## ML MoS2 on a Cu (111) electrode
ML-r2SCAN+rVV10 results
work of separation without relaxation: 1.0 J/m^2

## a-Fe40Co38B22
ML-r²SCAN results
remark: a learned potential made the glass; the modulus is about 15% above a fully relaxed glass's
Young's modulus E: 184 GPa